Surrogate-model predictions

rock salt-structured NbC(001)–Ca(111) interface by estimated r2SCAN+rVV10 (remark: this method has passed no lab check, and failed one on pairs that react) → ideal work of separation 1.88 J/m2
hexagonal C(0001) deposited on ScRh₃(110) by estimated r2SCAN+rVV10 → ideal work of separation 1.17 J/m2